Compound  Symmetry  Case  Method  Remark  Result
Fe2 Rb1 Te3  Cmcm  V_Te center  ML-r2SCAN+rVV10 with HSE06 band edges  further charges may be stable  (1+/0) donor level above the valence band 0.5 eV
orthorhombic PtGeSe(010) deposited on orthorhombic CaSO₄(001)  -  -  ML-r2SCAN+rVV10  this method failed a lab check  work of interfacial separation 0.3 J m-2